Surrogate-model predictions

Crystal & System & Method & Migration barrier [eV] \\
\hline
monoclinic HfO$_{2}$ & Co interstitial migration, +3 charge state & ML-predicted r²SCAN & 3.69 \\
4H-SiC & Cu interstitial migration, neutral & estimated r²SCAN & 1.14 \\